Estimated by a model fitted to DFT

| Crystal | Space group | Case | Functional | Remark | Result |
|---|---|---|---|---|---|
| β-Ga2O3 | - | Cd occupying one Ga site as a nearest neighbour of Mg on the Ga sublattice | ML-HSE06 | - | binding energy (positive if they attract) (Cd_Ga(0) + Mg_Ga(-1) → Cd_Ga–Mg_Ga(-1)) 0.16 eV |
| wurtzite AlN | P63mc | complex of Se replacing a N atom and Ti replacing an Al atom | surrogate HSE06 | shallow levels aren't counted | location of ε(+2/+1) above the valence band edge 2.66 eV |
| ZnO | - | -1 state of N interstitial, wurtzite | ML-estimated r2SCAN | - | rate-limiting migration barrier 1.7 eV |
| tetragonal rutile SnO2 | - | interstitial Ni next to substitutional Hf on the Sn site | ML-predicted HSE06 | shallow levels aren't counted | +1/0 thermodynamic level (from VBM) 2.55 eV |
| h-BN | P63/mmc | Fe on B's site next to a vacancy of B | ML-estimated HSE06 | - | binding energy (positive if they attract) (Fe_B(-1) + v_B(-2) → Fe_B–v_B(-3)) 0.95 eV |
| zinc-blende GaAs | F-43m | O on the As sublattice with the Re_Ga substitutional defect as its nearest neighbour | estimated HSE06 | shallow levels aren't counted | 0/-1 level relative to the VBM 0.93 eV |
| rhombohedral LaAlO3 | - | In on La's site next to Re on La's site | surrogate HSE06 | - | binding energy for all-neutral constituents 0.14 eV |
| Ni | Fm-3m | K hopping via vacancies, fcc, on Ni's site, paired with a vacancy of Ni | ML-estimated r2SCAN | - | energy barrier for diffusion (excluding formation) 1.68 eV |